Machine-learning estimates, not calculations

Task: estimate the ML-predicted r2SCAN+rVV10 result for the Mo₃Te₄(112̄0) (R3̄)/LiZnP(110) (F4̄3m) interface (remark: this method failed a lab check: work of separation).
Answer: separation work 0.49 J m-2

Q: What does ML-predicted r2SCAN+rVV10 give for Ce(001) on a brookite-type TiO₂(001) substrate (remark: this method failed a lab check: a work of adhesion's change between two substrates)?
A: The ideal work of separation (W_sep) is 2.38 J m-2.

Task: estimate the ML-predicted r2SCAN+rVV10 result for P4/mmm CoPt(101) on P4/nmm LaOCl(001) (remark: this method failed a lab check: work of separation).
Answer: separation work 0.47 J m-2

Q: What does ML-predicted r2SCAN+rVV10 give for the Cu(100) (Fm3̄m)/SrAgP(0001) (P6₃/mmc) interface (remark: this method failed a lab check: work of separation)?
A: The separation work is 1.95 J m-2.

Q: What does ML-predicted r2SCAN+rVV10 give for the MnO₂(110) (P4₂/mnm)/RbH(100) (Fm3̄m) interface?
A: The separation work is 1.05 J m-2.

Q: What does ML-predicted r2SCAN+rVV10 give for the Ti(0001) (P6₃/mmc)/ScNbO₄(110) (P2/c) interface (remark: this method failed a lab check: work of separation)?
A: The separation work is 2.77 J m-2.

Task: estimate the ML-predicted r2SCAN+rVV10 result for the Rb₂PtCl₆(111) (Fm3̄m)/V₂O₅(001) (P2₁/m) interface.
Answer: separation work 0.18 J m-2

Task: estimate the ML-predicted r2SCAN+rVV10 result for the CuAlS₂(110) (I4̄2d)/LiB₃O₅(100) (Pna2₁) interface.
Answer: separation work 1.02 J m-2

Task: estimate the ML-predicted r2SCAN+rVV10 result for the Ta₂AlC(0001) (P6₃/mmc)/GaN(0001)B (P6₃mc) interface (remark: this method failed a lab check: work of separation).
Answer: separation work 4.27 J m-2

Task: estimate the ML-predicted r2SCAN+rVV10 result for the V₃Si(110) (Pm3̄n)/TiSe(101̄0) (P6₃/mmc) interface.
Answer: separation work 3.08 J m-2

Task: estimate the ML-predicted r2SCAN+rVV10 result for the Ni₃Sn₄(001) (C2/m)/LaS(100) (Fm3̄m) interface.
Answer: separation work 1.66 J m-2

Q: What does ML-predicted r2SCAN+rVV10 give for the Li₂CeP₂(0001) (P3̄m1)/ZnTiO₃(101̄4) (R3̄) interface?
A: The separation work is 0.76 J m-2.

Task: estimate the ML-predicted r2SCAN+rVV10 result for I4/mmm WSi2(101) on Pm-3m LuMg(100).
Answer: separation work 3.47 J m-2

Q: What does ML-predicted r2SCAN+rVV10 give for the IrO₂(100) (P4₂/mnm)/In₄Te₃(010) (Pnnm) interface (remark: this method failed a lab check: work of separation)?
A: The separation work is 1.48 J m-2.

Q: What does ML-predicted r2SCAN+rVV10 give for the ScB₂(0001) (P6/mmm)/Ir(111) (Fm3̄m) interface?
A: The separation work is 5.42 J m-2.

Task: estimate the ML-predicted r2SCAN+rVV10 result for Pnma Ni3B(010) on Fm-3m SrCl2(111) (remark: this method failed a lab check: work of separation).
Answer: separation work 0.97 J m-2